ML-r2SCAN+rVV10 gives Ba(BrO3)2·H2O (space group C2/c) a shear modulus of 16.5 GPa. ML-r2SCAN+rVV10 gives hexagonal Ta4TiSe5S3 (space group P6_3mc) a shear modulus of 57 GPa. ML-r2SCAN meta-GGA predicts that orthorhombic CaZn5U2 (space group Pbam) has a shear modulus of 33.7 GPa. ML-r2SCAN meta-GGA predicts that cubic PdMoTiZr (space group F-43m) has a shear modulus of 62 GPa.